Machine-learning estimates, not calculations

With ML-estimated HSE06, we obtain for interstitial Fe and the N_O substitutional defect on neighbouring sites in monoclinic HfO2 a stabilization energy of the pair in N_O(-1) + Fe_i(+2) → N_O–Fe_i(+1) of 1.41 eV. With estimated HSE06, we obtain for the Be_Ga-Te_N complex in wurtzite GaN an association energy for Be_Ga(-1) + Te_N(+1) → Be_Ga–Te_N(0) of 1.55 eV. Calculations on a F atom at an interstitial site beside Na on the Zn site in crystalline InGaZnO4, with Ga and Zn ordered in rows with surrogate HSE06 yield a binding energy (positive if they attract) (Na_Zn(0) + F_i(+1) → Na_Zn–F_i(+1)) of 1.1 eV. With surrogate HSE06, we obtain for the 1NN complex of Ag on the C sublattice with the F_C substitutional defect in 4H-SiC a binding energy (positive if they attract) (Ag_C(-2) + F_C(+1) → Ag_C–F_C(-1)) of 2.76 eV. With ML-HSE06, we obtain for Li on the Al site beside La on the Al site in wurtzite AlN a binding energy for La_Al(0) + Li_Al(-1) → La_Al–Li_Al(-1) of 0.54 eV. With estimated HSE06, we obtain for a complex of a Li interstitial and an extra, interstitial Na atom in α-quartz SiO2 a binding energy (positive if they attract) (between neutral defects) of 3.48 eV. With ML-estimated HSE06, we obtain for potassium at a hafnium site paired with a missing oxygen atom in Hf0.5Zr0.5O2 in hafnia's polar orthorhombic form, with Hf and Zr in alternate (001) planes a binding energy (positive if they attract) (between neutral defects) of 6.91 eV. With estimated HSE06, we obtain for Y on Sn's site next to interstitial Cr in litharge-type SnO a Fermi-level-dependent binding energy at mid-gap of -0.2 eV. Calculations on a complex of S substituting for O and Y in place of one Ge atom in α-quartz GeO2 (space group P3121) with estimated HSE06 yield a Fermi-level-dependent binding energy at the host's own trapped hole's level of 2.52 eV. With estimated HSE06, we obtain for the V_Ga-Cu_i complex in monoclinic Ga2O3 a charge-neutral pair binding energy of 6.49 eV. With ML-HSE06, we obtain for the first-neighbour pair formed by a single As atom replacing Al and Sn substituting for Al in corundum (Al2O3) a binding energy for E_F pinned at the valence band's top of -0.87 eV. Calculations on a complex of the Mg-on-Al substitution and the Y-on-Al substitution at nearest-neighbour separation in rhombohedral LaAlO3 (space group R-3c) with estimated HSE06 yield a binding energy (positive if they attract) (Mg_Al(-1) + Y_Al(0) → Mg_Al–Y_Al(-1)) of 0.04 eV. Calculations on the K_i defect and Al at a site normally held by C side by side in cubic diamond (C) with ML-predicted HSE06 yield a binding energy (positive if they attract) (between neutral defects) of 5.68 eV. With ML-estimated HSE06, we obtain for the nearest-neighbour configuration of a single Ag atom replacing Si and the Mn_i defect in Si-I a stabilization energy of the pair in Ag_Si(-1) + Mn_i(+1) → Ag_Si–Mn_i(0) of 1.86 eV. With ML-estimated HSE06, we obtain for phosphorus in place of one oxygen atom beside a nitrogen atom occupying an oxygen site in bixbyite In2O3 a complex binding energy, N_O(-1) + P_O(+3) → N_O–P_O(+2) of 2.93 eV. Calculations on substitutional N on the As sublattice next to a Na atom occupying a Ga site in zinc-blende GaAs with surrogate HSE06 yield a Fermi-level-dependent binding energy at mid-gap of 0.92 eV. Calculations on a complex of substitutional aluminum on the zinc sublattice and interstitial beryllium in wurtzite ZnO with ML-estimated HSE06 yield a complex binding energy, Al_Zn(+1) + Be_i(+2) → Al_Zn–Be_i(+3) of -1.15 eV. With surrogate HSE06, we obtain for As replacing a Sn atom next to substitutional Mg on the Sn sublattice in rutile SnO2 a binding energy evaluated at mid-gap of 1.16 eV. Calculations on the nearest-neighbour pair of the Fe interstitial and an extra C atom between lattice sites in bixbyite Y2O3 with ML-estimated HSE06 yield a complex binding energy, C_i(+2) + Fe_i(+1) → C_i–Fe_i(+3) of -0.19 eV. With ML-estimated HSE06, we obtain for a nearest-neighbor pair of an As_O substitution and an Ag atom occupying a Sc site in bixbyite Sc2O3 a binding energy (positive if they attract) (Ag_Sc(0) + As_O(+5) → Ag_Sc–As_O(+5)) of 2.29 eV. Calculations on Nb on Si's site next to interstitial Be in β-Si3N4 with estimated HSE06 yield a stabilization energy of the pair in Nb_Si(0) + Be_i(+2) → Nb_Si–Be_i(+2) of 0.56 eV. With ML-HSE06, we obtain for substitutional calcium on the boron sublattice paired with a Na_i interstitial in h-BN a defect-pair binding energy for Ca_B(0) + Na_i(+1) → Ca_B–Na_i(+1) of 1.41 eV. With estimated HSE06, we obtain for Sb substituting for Ge adjacent to Pd substituting for Ge in SiGe, ordered as zinc blende (the real alloy is random) a binding energy of the pair in charge state -1 of 0.58 eV. Calculations on the nearest-neighbour pair of a vacancy left by a missing Si atom and an interstitial Cl atom in Si2N2O (space group Cmc21) with ML-HSE06 yield a E_B (neutral) of 4.24 eV.